Q: What does ML-r²SCAN give for La3CdCu5Si4P8 (space group I-43d)?
A: The largest shear thickness coupling k2 is 0.8 %.

Q: What does ML-r²SCAN give for Li4Mg3(PO4)3Cl (space group #218)?
A: The largest shear thickness coupling k2 is 1.7 %.

Task: estimate the ML-r²SCAN result for Ba4Zn3F14 (space group P-62m).
Answer: largest shear thickness coupling k2 3.2 %

Task: estimate the ML-r2SCAN and HSE06 result for GdY15O24 (space group C2).
Answer: largest shear thickness coupling k2 0.0 %

Task: estimate the ML-r²SCAN result for cobalt gallium telluride (CoGa3Te6) (space group #8).
Answer: largest shear thickness coupling k2 0.7 %

Q: What does ML-r²SCAN give for Sr16Np8Cu16Se5S35 (space group #146)?
A: The largest shear thickness coupling k2 is 0.9 %.

Task: estimate the ML-r2SCAN+rVV10 and r2SCAN result for Sr4Sb2S (space group #122).
Answer: largest shear thickness coupling k2 2.4 %

Q: What does ML-r2SCAN+rVV10 and r2SCAN give for calcium gallium sulfide (CaGa4S7) (space group #31)?
A: The largest shear thickness coupling k2 is 1.7 %.

Task: estimate the ML-r²SCAN result for K4MgSi2Sb2Se9 (space group I4).
Answer: largest shear thickness coupling k2 2.1 %

Task: estimate the ML-r²SCAN result for HfWCo2Si2 (space group P-4m2).
Answer: largest shear thickness coupling k2 0.4 %

Task: estimate the ML-r2SCAN+U and HSE06 result for potassium manganese fluoride (K3Mn2F7) (space group #5).
Answer: largest shear thickness coupling k2 1.2 %

Task: estimate the ML-r²SCAN result for In8Te7Rh8Au (space group #3).
Answer: largest shear thickness coupling k2 0.9 %